Compound  Method  Remark  W_sep [J/m²]
Ti2AlC(0001)/rhombohedral Al2O3(01-12)  ML-r2SCAN+rVV10  this method failed a lab check  2.34
PtSb(10-10)/Au(100), fit 3  ML-r2SCAN+rVV10  this method failed a lab check  1.66
Pd3Sn(110)/WS2(0001)  ML-r2SCAN+rVV10  this method failed a lab check  1.13
NiSb2(110)/rhombohedral GeTe(11-20)  ML-r2SCAN+rVV10  this method failed a lab check  0.88
Cu2GeTe3(121)/Ge(100), fit 2  ML-r2SCAN+rVV10  this method failed a lab check  1.21
Sr3V2O8(01-12)/MgSe(100)  ML-r2SCAN+rVV10  this method failed a lab check  0.78
AuSn(10-11)/CoAl2O4(111)  ML-r2SCAN+rVV10  this method failed a lab check  1.21
Ta(110)/Cu2ZnGeS4(001)  ML-r2SCAN+rVV10  this method failed a lab check  3.04
ZrB2(10-11)/hexagonal Fe(10-10)  ML-r2SCAN+rVV10  this method failed a lab check  4.05
CoAl(110)/CuSe2(101)  ML-r2SCAN+rVV10  this method failed a lab check  2.27
Na2PtO2(001)/Sr3Ti2O7(001)  ML-r2SCAN+rVV10  this method failed a lab check  0.90
cubic La(110)/AlGa3N4(010) [wurtzite (11-20)]  ML-r2SCAN+rVV10  this method failed a lab check  2.44
GaAsO4(0001)/Al4C3(0001)  ML-r2SCAN+rVV10  this method failed a lab check  1.45
Ta5N6(10-12)/BaS(100)  ML-r2SCAN+rVV10  this method failed a lab check  1.24
ScAlN2(110) [wurtzite (10-10)]/CoGa(110), fit 2  ML-r2SCAN+rVV10  this method failed a lab check  1.95
Fm-3m Pd(100) on C2/m Lu2Si2O7(010)  ML-r2SCAN+rVV10  this method failed a lab check  1.30
KPrO2(0001)/Li2Se(111)  ML-r2SCAN+rVV10  this method failed a lab check  0.33
CoPt(001)/TaAs(001)  ML-r2SCAN+rVV10  this method failed a lab check  5.32
MgF2(101)/BaNb4O6(001)  ML-r2SCAN+rVV10  this method failed a lab check  0.99
Ir(111)/Lu2Si2O7(110)  ML-r2SCAN+rVV10  this method failed a lab check  1.21
cubic CdS(110)/SrMg2Sb2(0001)  ML-r2SCAN+rVV10  this method failed a lab check  0.83
K2SnCl6(100)/Mg2Sn(110), fit 2  ML-r2SCAN+rVV10  this method failed a lab check  0.35
Pt2Si3(0001)/As2Te3(201)  ML-r2SCAN+rVV10  this method failed a lab check  1.07
P42/nmc ZrO2(100) on P63/mmc CaIn2P2(0001), fit 2  ML-r2SCAN+rVV10  this method failed a lab check  1.07
Zr5Al3C(10-10)/CuGaO2(01-12)  ML-r2SCAN+rVV10  this method failed a lab check  2.06
Li(100)/tetragonal ZrO2(100), fit 4  ML-r2SCAN+rVV10  this method failed a lab check  1.37
R-3m RbSmO2(10-14) on F-43m InAs(110)  ML-r2SCAN+rVV10  this method failed a lab check  0.50
TiB(001)/CuAl2(211)  ML-r2SCAN+rVV10  this method failed a lab check  3.56
P21/m PbTi3O7(001) on Pm-3m TiTc(111)  ML-r2SCAN+rVV10  this method failed a lab check  2.64
NiB(110)/CaO2H2(0001)  ML-r2SCAN+rVV10  this method failed a lab check  0.73
P42/mnm MoO2(100) on F-43m InP(110)  ML-r2SCAN+rVV10  this method failed a lab check  0.63
P21/m Ta2Se3(10-1) on Pnnm FeP2(001)  ML-r2SCAN+rVV10  this method failed a lab check  0.92